Estimated by a model fitted to DFT

At the estimated r2SCAN+rVV10 level, Sb(0001) on PtSi(111) (MnP structure) (remark: this method has passed no lab check, and failed one on pairs that react) shows a work of separation of 1.05 J/m².
At the estimated r2SCAN+rVV10 level, cubic TbN(100) deposited on tetragonal Si₃Ge(110) [diamond structure (100)] shows a work of separation of 1.79 J/m².
According to estimated r2SCAN+rVV10, Si-ended W₅Si₃(110) with a Cr(110) overlayer (remark: this method has passed no lab check, and failed one on pairs that react) has a work of separation of 3.62 J/m².
According to estimated r2SCAN+rVV10, orthorhombic LaRh(001) deposited on tetragonal Sn(110) has a work of separation of 2.35 J/m².
At the estimated r2SCAN+rVV10 level, Ta₂C(0001) with an Al(111) overlayer (remark: this method has passed no lab check, and failed one on pairs that react) shows a work of separation of 4.05 J/m².
At the estimated r2SCAN+rVV10 level, I4/mmm Pt2Si(100) on Pa-3 RuSe2(100) (remark: this method failed a lab check: work of separation) shows a work of separation of 1.75 J/m².
At the estimated r2SCAN+rVV10 level, cubic TiIr₃(100) deposited on tetragonal YSi₂(001) shows a work of separation of 6.69 J/m².
According to estimated r2SCAN+rVV10, cubic Ir(110) deposited on cubic Rb₂Se(110) (remark: this method failed a lab check: work of separation) has a work of separation of 1.39 J/m².
At the estimated r2SCAN+rVV10 level, Pnma YScO3(100) on Ia-3 Gd2O3(110) shows a work of separation of 1.89 J/m².
According to estimated r2SCAN+rVV10, P4/mmm FePd(101) on Cmcm InVO4(010) (remark: this method failed a lab check: work of separation) has a work of separation of 1.54 J/m².
At the estimated r2SCAN+rVV10 level, cubic Pd(110) deposited on tetragonal HfH₂(101) shows a work of separation of 3.84 J/m².
According to estimated r2SCAN+rVV10, rhombohedral KNdTe₂(0001) deposited on trigonal SrMg₂As₂(101̄1) has a work of separation of 0.4 J/m².
According to estimated r2SCAN+rVV10, Fm-3m Th(100) on P42/mnm SnO2(100) (remark: this method failed a lab check: work of separation) has a work of separation of 4.96 J/m².
According to estimated r2SCAN+rVV10, Fm-3m Xe(110) on I-43d Bi4Ge3O12(110) has a work of separation of 0.26 J/m².
According to estimated r2SCAN+rVV10, orthorhombic CuSe₂(101) deposited on tetragonal RuO₂(110) has a work of separation of 0.96 J/m².
At the estimated r2SCAN+rVV10 level, Fm-3m LaH2(111) on Pm-3m Pd3Sn(110) shows a work of separation of 2.64 J/m².